Rough figures, taken from calculations and perturbed at random

| Formula | Case | Theory | Remark | Result |
|---|---|---|---|---|
| 2H-AlN | one O atom in place of a host N atom paired with the Zr_Al substitutional defect at nearest-neighbour distance | approximate HSE06 | - | thermodynamic +1/0 level above the valence band 4.29 eV |
| quartz-type GeO2 | interstitial Ni atom in charge state +1, unpaired electrons: 1 | approximate r2SCAN | - | migration barrier (along [0 0 1]) 0.11 eV |
| 4H-SiC | O_i defect next to the C_Si substitutional defect | approximate HSE06 | C_Si–O_i(+3) can rearrange into a lower defect; the host may rearrange around C_Si–O_i(+3); C_Si–O_i(+1) can rearrange into a lower defect; C_Si–O_i can rearrange into a lower defect | +3/+1 charge-state transition energy above the VBM -0.29 eV |
| β-Ga2O3 | F on O's site next to interstitial O | approximate HSE06 | F_O–O_i(-1) has rearranged away from the named sites | equilibrium binding energy at mid-gap 0.76 eV |